# Neural-network predictions for real and hypothetical materials

crystal & symmetry & theory & estimated E$_{gap}$ [eV] \\
\hline
Pt3Hg2Se2 & P2 & ML-r²SCAN+rVV10 & 0.00 \\